Estimates, from a fitted model

Columns: ML-estimated θ_D [kelvins]; ML-estimated bulk modulus B [GPa]; ML-estimated total thermal conductivity [W m⁻¹ K⁻¹]; ML-estimated atomic volume Ω [Å^3]; ML-estimated enthalpy of formation from the elements [eV atom⁻¹]
BaCaGeP4 312 47.2 1.51 24 -0.84
TaIr2P2 300 250 14.6 14.2 -0.69
V6Ru6C 457 273 14.5 12.9 -0.34
Tb3HfSb5 234 76 8.8 26 -1.05
GeVNi2 266 181 10.1 12.1 -0.33
Al3C16Br2O21 272 18.5 4.16 16.9 -1.14
LuCo2Sb2 275 102 11.0 18.4 -0.50
SrCu2P1.6Sb0.4 271 73 14.4 18.3 -0.63
FeCo3Br 273 77 12.1 14.6 -0.18
SiCo2Pt 336 243 17.0 12.0 -0.41
Ir0.58Rh0.36Se1.2O0.8 264 138 4.99 15.7 -0.63
ZrTe0.04Se0.96S 242 37.2 5.00 24 -1.63
Co1.6Ni0.4Zn11 351 111 34.5 13.8 -0.14
LaSi3 405 79 18.6 19.6 -0.51
Re0.12Mo0.88 438 280 56 15.5 -0.03
CeZn2Ge2 292 77 11.2 19.6 -0.51
Dy2Ge2Co 326 99 2.15 19.6 -0.80
Sc3InSe6 256 61 1.58 24 -1.56
Ni0.32Fe0.68 (space group Fm-3m) 381 118 66 12.2 0.00
V0.06Nb0.94 269 172 33.1 17.8 -0.02
Te0.25Se0.75O2 236 35.8 1.34 14.7 -0.88
LaZnGe3 (space group I4mm) 282 76 21.0 21 -0.51
TbAg2Ge2 277 88 30.1 19.4 -0.42
Ag2Zn6O7 321 126 4.38 12.6 -1.41
YB2Ni3 546 182 34.6 11.4 -0.52
K2Cr2As2Se 225 35.1 2.20 24 -0.67
HfBr2.976Cl0.124 134 17.6 1.54 31 -1.57
Fe2Ge5 398 121 4.14 15.0 -0.05
LuNi2Ga5 335 115 27.6 15.3 -0.53
LuGa5Fe (space group P4/mmm) 332 98 26.3 16.8 -0.37
indium(III) chloride (InCl3) 166 13.4 1.69 27 -1.40
CaAs2Ru2 309 82 21.3 17.8 -0.67